All results below come from a machine-learned surrogate that estimates what the named method would give; none is a calculation or measurement. Some random noise has been added.

ML-HSE06 | an Y substitutional on Si complexed with a C substitutional on Si (Y_Si–C_Si) in zinc-blende SiGe (ordered alloy structure) | binding energy (positive if they attract) (between neutral defects) | 0.5 eV
Checked the ML-r²SCAN+rVV10 relaxed film-substrate work of separation for the Na(110)/B-terminated MoB<sub>2</sub>(0001) (rhombohedral MoB<sub>2</sub> type) boundary decorated with a sheet density of 7.1e14 C atoms per cm² (remark: this method has passed no lab check, and failed one on pairs that react) and got 1.8 J/m^2.
This section concerns an extra Pt atom between lattice sites bound to a complex of one vacancy and one Ga on adjoining lattice sites in diamond cubic Si (Fd-3m), whose sequential binding energy (energy with which the preformed neutral cluster holds one further neutral interstitial) in ML-HSE06 is 4.7 eV.
For the Pt(111)/ReO<sub>3</sub>(110) (rhenium trioxide type) stack with 1/2 ML of C between the layers (remark: this method has passed no lab check, and failed one on pairs that react), we find the ML-r²SCAN+rVV10 impurity-modified work of separation to be 0.91 J/m^2.
For the Zn(Ge)–Mg(Si) center in zinc-blende Si₀.₅Ge₀.₅ (F4̄3m, an ordered alloy), the binding energy (positive if they attract) (between neutral defects) at the ML-HSE06 level of theory is 1.46 eV.
ML-HSE06 puts the binding energy of the complex (neutral pair from neutral constituents, positive = bound) for the Fe-B pair (Fe$_{Si}$–B$_{i}$) in zinc blende GeSi (F-43m, no. 216, an ordered alloy) at about 3.23 eV.
If you need the complex binding energy (positive = bound) for neutral defects for Ti on Ge's site next to interstitial Mo in diamond-cubic Ge (Fd-3m), ML-HSE06 gives about 1.7 eV.
What does ML-HSE06 give for the E<sub>b</sub> (energy released on pairing) for neutral pair from neutral constituents of the Nb–Ni complex (Nb<sub>Ge</sub>–Ni<sub>Ge</sub>) in α-germanium? 1.2 eV.
